Estimated by a model fitted to DFT

NaF(100) (Fm-3m)/In<sub>2</sub>Si<sub>2</sub>O<sub>7</sub>(010) (C2/m); ML-r2SCAN+rVV10; work of separation per unit area 0.92 J m-2